Estimates, from a fitted model

What's the ML-estimated E_g of As2MnSe (Im-3)? It's 0.8 eV.
Meanwhile, the ML-estimated band gap of ordered Ba0.8Ca0.2O is 3.28 eV.
The ML-estimated band gap of CsLaS4Si takes the value 4.04 electron volts.
Short answer: ML-estimated band gap of ordered Mg0.25Cd0.75Te (I-42m) is 1.76 eV.
B4H5 has a room-temperature ML-estimated band gap of 6.83 eV.
Here we consider Br6H8N2Pt, which has an ML-estimated band gap of 2.72 eV.
It is known that AgBiTe1.8S0.2 has an ML-estimated band gap of 0.27 eV.
It is well established that the ML-estimated band gap energy of Al1.4Ga0.6S3 is 3.08 eV.
At room temperature, Ca0.08Zn0.92O has an ML-estimated bandgap of 3.16 eV.
Using LaN1.94Mn0.06? Its ML-estimated bandgap is 1.2 eV.
By comparison, the ML-estimated band-gap energy of S0.02Te0.98Se3 is 1.16 electronvolts.
Under ambient conditions, O3SiSn has an ML-estimated band gap of 3.35 electron volts.
One useful number: BaCuDySe4 has an ML-estimated E_g of 1.05 eV.
Hint: H10N3O14Y has an ML-estimated band gap of 4.40 eV.
BiCu2S3Tl is characterized by an ML-estimated E_g of 0.62 electronvolts.
# room-temperature ML-estimated band gap for Rb2Ag7PS3O13
value = '2.37 eV'